Task: estimate the ML-r2SCAN+rVV10 result for Ag2ZnSiTe2S2 in C2.
Answer: calculated density 5.29 g/cm³